Surrogate-model predictions

Q: What does estimated r2SCAN+rVV10 give for a tetragonal Pd4Se(110)/trigonal BaMg2Sb2(10-11) stack (remark: this method failed a lab check: work of separation)?
A: The work of separation is 2.1 J/m^2.

Task: estimate the estimated r2SCAN+rVV10 result for a rhombohedral MoS2(0001)/cubic Ge(111) stack.
Answer: work of separation 0.4 J/m^2